A fitted model's guesses (not simulated directly)

Compound & Space group & Case & Functional & Result \\
\hline
Nb₃Fe₈Rh & P3m1, #156 & (112̄0)-oriented surface & ML-RPBE & adsorption energy of H by RPBE -0.67 eV \\
LaPd₂Si & R3̄m, #166 & (112̄0)-oriented surface & ML-r²SCAN & adsorption energy of C by r2SCAN 2.55 eV \\
ScTi₄In₈ & I4/mmm, #139 & (100)-oriented surface & ML-RPBE & adsorption energy of O by RPBE -2.23 eV \\
Mg₅ZnCd₂S₆O₂ & P1̄, #2 & (001)-oriented surface & ML-r²SCAN & adsorption energy of H by r2SCAN 1.18 eV \\
Ti₈Zn₂In₆NiMo₂ & P4/mmm, #123 & (001)-oriented surface & an ML model of the study of adsorption in HSE06+D4 (starting from r2SCAN's structures) & adsorption energy of F by HSE06+D4 -1.23 eV \\
GaTiO & P4/nmm, #129 & (001)-oriented surface & ML-r²SCAN & adsorption energy of H by r2SCAN -0.12 eV \\
LaRh₅Si₂ & Immm, #71 & (011)-oriented surface & an ML model of the study of adsorption in HSE06 (starting from r2SCAN's structures) & adsorption energy of CO by HSE06 -2.41 eV \\
TiMoC2 & R-3m & (10-14) surface & ML-RPBE & adsorption energy of O by RPBE 0.11 eV \\
PaIO₆ & R3̄, #148 & (022̄1)-oriented surface & ML-RPBE & adsorption energy of N by RPBE 1.97 eV \\
NbV5Ir2 & P-4m2 & (100) surface & ML-r²SCAN & adsorption energy of H by r2SCAN -1.09 eV \\
Ti₇RuC₈ & P4₃32, #212 & (100)-oriented surface & ML-RPBE & adsorption energy of H by RPBE -0.44 eV \\
LiSiBS₄ & I4̄, #82 & (101)-oriented surface & an ML model of the study of adsorption in HSE06+D4 (starting from r2SCAN+rVV10's structures) & adsorption energy of COOH by HSE06+D4 -0.33 eV \\
Sc5Mn5Cu5Hg5W4 & C2/m & (311) surface & an ML model of the study of adsorption in HSE06+D4 (starting from r2SCAN's structures) & adsorption energy of H by HSE06+D4 -1.05 eV \\
Co8Cu3Ga4Sn2Ge2 & P1 & (001) surface & ML-r²SCAN & adsorption energy of CH3 by r2SCAN 0.62 eV \\
RhBi₂ & Pnnm, #58 & (110)-oriented surface & ML-RPBE & adsorption energy of C by RPBE 3.82 eV \\
Ni₂Si₅ & P3̄m1, #164 & (0001)-oriented surface & an ML model of the study of adsorption in HSE06 (starting from r2SCAN's structures) & adsorption energy of H by HSE06 -0.21 eV \\